Crystal, Functional, Remark, Result
Sr₀.₅Ba₀.₅ZrO₃/NaSbO₃ heterojunction on a (001) SrZrO₃ substrate, an ML model of a dielectric-dependent hybrid + SOC, this method failed a lab check, CBO (NaSbO₃ − Ba₀.₅Sr₀.₅ZrO₃) -3.09 eV
β-In0.25Ga1.75O3/β-Al1.25Ga0.75O3 on β-Al0.75In0.25GaO3(010), an ML model of a dielectric-dependent hybrid + SOC, this method failed a lab check, CBO (β-Al₁.₂₅Ga₀.₇₅O₃ − β-In₀.₂₅Ga₁.₇₅O₃) 1.53 eV